Throughout this document, values are a machine-learned model's estimates of what the named functional would produce, not calculations or measurements. Some random noise has been added.

At the estimated r2SCAN level, the dopant segregation energy (positive if the dopant prefers the semiconductor interior to every interface site) for C occupying one Si site at the junction of NiSi2 and SiGe(001) (remark: an idealized interface) is 0.4 eV.
Property: interfacial segregation energy (energy at the preferred interface site, taking the semiconductor interior as zero); system: substitutional Bi on the Si site placed at the Nb3Ga2-on-Si(110) interface (remark: an idealized interface); estimated r2SCAN value: -1.3 eV.
The estimated r2SCAN value of the energy of segregation (dopant at the optimal interface site minus dopant in the semiconductor) for the TiAl (L10)/Si(001) heterointerface hosting an interstitial N atom (remark: an idealized interface) is -2.6 eV.
Property: best-site segregation energy (interface minus semiconductor interior); system: an extra vanadium atom between lattice sites at the junction of amorphous Al2Hf2O7 and Si(001) (remark: an idealized interface; a learned potential made the glass); estimated r2SCAN value: about -0.7 eV.
The segregation energy that estimated r2SCAN assigns to the P_Si substitutional defect at the Zr3In/Si(001) interface (remark: an idealized interface) is -1.21 eV.
The estimated r2SCAN result for the dopant segregation energy (best interface site relative to the semiconductor interior, negative if the interface is preferred) of Ti at an interstitial site at the junction of RhGe (MnP type) and Ge(001) (remark: an idealized interface) is about -2.8 eV.
Checked the estimated r2SCAN bulk-to-interface transfer energy (dopant energy at the best interface site minus that in the semiconductor) for one Pt atom in an interstitial position at an interface site in the amorphous HfO2/Ge(001) stack (remark: an idealized interface; a learned potential made the glass) and got -0.7 eV.
The segregation energy (negative when the best interface site is more stable than a site inside the semiconductor) for a single Mo interstitial sitting between the Ni3B (relaxed from COD 8102955) film and the Si(110) surface (remark: an idealized interface), according to estimated r2SCAN, is about -3.26 eV.
The segregation energy (dopant energy at the best interface site minus that inside the semiconductor) for Ga at a site normally held by Si placed at the TiIr (relaxed from COD 1523519)-on-Si(110) interface (remark: an idealized interface), according to estimated r2SCAN, is -0.9 eV.
